Output of a DFT surrogate (not simulated directly):

Calculations on WSe2 monolayer supported on Rh(100) with ML-r²SCAN+rVV10 yield an unrelaxed work of separation W_sep of 1.35 J/m².